Neural-network predictions for real and hypothetical materials (not first-principles results)

At the ML-r²SCAN with HSE06's shift level, a-Ge–Sb–Te–Se (22 at.% Ge, 21 at.% Sb, 18 at.% Te and 39 at.% Se) (remark: a learned potential made the glass; this method failed a lab check) shows a predicted Tauc band gap of 0.9 eV.
According to ML-r²SCAN with HSE06's shift, a-HfLaBaGaOx (Hf:La:Ba:Ga = 70:12:11:7) (remark: a learned potential made the glass; this method failed a lab check) has a predicted Tauc band gap of 5.5 eV.
At the ML-r²SCAN with HSE06's shift level, amorphous P50Se50 (remark: a learned potential made the glass; this method failed a lab check) shows a predicted Tauc band gap of 1.8 eV.
At the ML-r²SCAN with HSE06's shift level, amorphous In63Sn31Nb6 oxide (remark: a learned potential made the glass; this method failed a lab check) shows a predicted Tauc band gap of 2.4 eV.